Estimates from a network trained on simulations:

compound  space group  method  remark  result
ordered Nb2PdSe1.6S2.4  Pmn21, No. 31  ML-r2SCAN+rVV10  -  formation energy -1.03 eV/atom
AsOs2In5  Pmm2, No. 25  ML-HSE06  -  predicted band gap 0.00 eV
C16H22P2O5  P1  ML-r2SCAN+rVV10  -  hole mass 11.5 m_e
Mo3Sn  Pm-3n, No. 223  ML-r2SCAN, quasi-harmonic to first order  -  mean linear thermal expansion at 300 K by r2SCAN 6.6 10⁻⁶/K
amorphous As65Al35 oxide  -  ML-HSE06  a learned potential made the glass  predicted gap with tail states 4.70 eV
V2AlC/Si(110) Schottky junction, with Se segregation  -  ML-r2SCAN with HSE06 band edges  this method failed a lab check  electron barrier 0.25 eV
CaNi3Ge2  P63/mmc  ML-PBEsol  -  shear modulus 44.4 GPa
CuBe4N3  R-3m  ML-HSE06  -  predicted band gap 2.30 eV